Predictions of a model fitted to DFT for real and hypothetical materials:

| Formula | Symmetry | Method | Result |
|---|---|---|---|
| SrPtIrO6 | P312 | ML-r²SCAN and HSE06 | static dielectric constant κ 13.3 |
| AgBiSr<sub>2</sub>(0001) slab | R-3m | ML-r²SCAN+rVV10 | IP 2.95 eV |